# Neural-network predictions

Crystal  Space group  Theory  Remark  Minimum lattice thermal conductivity [W/(m K)]
Fe2SnSr2  Cmmm, orthorhombic  ML-r2SCAN  probably metallic, and in good metals electrons carry most of the heat  0.511